These calculated values have been blurred a little, so none is exact

With approximate HSE06 hybrid DFT, we obtain for the C_O-Ca_Hf associate in monoclinic HfO2 a complex binding energy (energy cost of separating the pair) for (C_O-Ca_Hf) (q = 0) formed from C_O (q = +2) + Ca_Hf (q = -2) of 1.58 eV.